Estimates for ideal, clean interfaces

With surrogate r2SCAN+rVV10, we obtain for Fd-3m ZrW2(100) on Fm-3m PbS(110) (remark: this method failed a lab check: work of separation) an ideal work of separation of 2.58 J/m². Calculations on Pnma MgB4(100) on P2_1/c Ba2Bi2O5(10-1) with surrogate r2SCAN+rVV10 yield an ideal work of separation of 1.08 J/m². With surrogate r2SCAN+rVV10, we obtain for P6/mmm ZrB2(0001) on Fd-3m LaRh2(110) an ideal work of separation of 5 J/m². With surrogate r2SCAN+rVV10, we obtain for I4/mmm TiAl3(001) on Pnma Co2Si(001) an ideal work of separation of 4.06 J/m². Calculations on I4/mcm Zr2Ni(101) on I-42d AgGaS2(110) with surrogate r2SCAN+rVV10 (remark: this method failed a lab check: work of separation) yield an ideal work of separation of 3.14 J/m². With surrogate r2SCAN+rVV10, we obtain for Pnma Co2Si(101) on Immm Nb3B4(001) an ideal work of separation of 5.02 J/m². Calculations on Pca2_1 ZrO2(110) on Ia-3 In2O3(110) with surrogate r2SCAN+rVV10 yield an ideal work of separation of 2.98 J/m². Calculations on Cmcm VB(010) on Pa-3 PdAs2(100) with surrogate r2SCAN+rVV10 yield an ideal work of separation of 3.37 J/m². With surrogate r2SCAN+rVV10, we obtain for P6_3/mmc Zn(0001) on P4/mcc NbTe4(110) an ideal work of separation of 0.54 J/m². Calculations on P6_3/mmc AlTi4N3(0001) on Imma BaAg2(011) with surrogate r2SCAN+rVV10 yield an ideal work of separation of 2.22 J/m². Calculations on Cmcm ZrTe5(010) on P6222 NbGe2(10-11) with surrogate r2SCAN+rVV10 yield an ideal work of separation of 1.01 J/m². With surrogate r2SCAN+rVV10, we obtain for I-4 Ni3P(110) on R-3m RbErS2(10-14) (remark: this method failed a lab check: work of separation) an ideal work of separation of 0.93 J/m². Calculations on P6_3/mmc ZrNi3(10-10) on Fm-3m Pd(100) with surrogate r2SCAN+rVV10 yield an ideal work of separation of 4.24 J/m². Calculations on Pnma Co2Si(100) on C2/m Ni3Sn4(100) with surrogate r2SCAN+rVV10 yield an ideal work of separation of 3.75 J/m². Calculations on P4/mmm TiAl(101) on I4/mmm RbAgO(110) with surrogate r2SCAN+rVV10 (remark: this method failed a lab check: work of separation) yield an ideal work of separation of 1.29 J/m². Calculations on Pt(111) on IrO2(100) (rutile structure) with surrogate r2SCAN+rVV10 (remark: this method has passed no lab check, and failed one on pairs that react) yield an ideal work of separation of 2.5 J/m². With surrogate r2SCAN+rVV10, we obtain for P6_3/mmc Be(10-11) on I4/mcm Zr2Si(101) an ideal work of separation of 3.18 J/m². Calculations on P63/mmc Ti3Al(10-10) on C2/m CoGe(001) with surrogate r2SCAN+rVV10 yield an ideal work of separation of 4.47 J/m². Calculations on Fm-3m VN(100) on P6_3/mmc Co(10-11) with surrogate r2SCAN+rVV10 yield an ideal work of separation of 2.9 J/m². With surrogate r2SCAN+rVV10, we obtain for R-3m RbLuO2(0001) on Pnnm OsSb2(110) an ideal work of separation of 0.46 J/m². With surrogate r2SCAN+rVV10, we obtain for Fdd2 Y3Ge5(011) on Pm-3m LaCd(100) an ideal work of separation of 2.82 J/m². Calculations on Ca(111) in contact with ZrC(110) with surrogate r2SCAN+rVV10 (remark: this method has passed no lab check, and failed one on pairs that react) yield an ideal work of separation of 2.68 J/m². With surrogate r2SCAN+rVV10, we obtain for P213 CoSi(111) on P-31m SrSb2O6(11-20) (remark: this method failed a lab check: work of separation) an ideal work of separation of 2.4 J/m². Calculations on Fddd TiSi2(010) on Im-3m Ta(100) with surrogate r2SCAN+rVV10 yield an ideal work of separation of 4.2 J/m². Calculations on R-3m UO2F2(0001) on P-3m1 BaMg2Sb2(0001) with surrogate r2SCAN+rVV10 yield an ideal work of separation of 0.7 J/m². Calculations on Im-3m K(110) on P3121 B2O3(01-11) with surrogate r2SCAN+rVV10 (remark: this method failed a lab check: work of separation) yield an ideal work of separation of 0.58 J/m². With surrogate r2SCAN+rVV10, we obtain for Pm-3m YbHg(110) on I4/mmm Ca4Bi2O(001) (remark: this method failed a lab check: work of separation) an ideal work of separation of 0.94 J/m². With surrogate r2SCAN+rVV10, we obtain for R3m NiS(02-21) on R-3m NaYS2(0001) (remark: this method failed a lab check: work of separation) an ideal work of separation of 0.51 J/m². With surrogate r2SCAN+rVV10, we obtain for I4/mmm In(101) on I4/mmm Bi2O2Se(112) (remark: this method failed a lab check: work of separation) an ideal work of separation of 0.83 J/m². With surrogate r2SCAN+rVV10, we obtain for I4/mmm TiGa3(001) on Fm-3m TiN(100) an ideal work of separation of 1.82 J/m². With surrogate r2SCAN+rVV10, we obtain for Fm-3m YSb(100) on P6_3/mmc Hf(0001) an ideal work of separation of 2.17 J/m². Calculations on Fm-3m NiSi2(110) on Fd-3m LiGa(111) with surrogate r2SCAN+rVV10 yield an ideal work of separation of 1.25 J/m².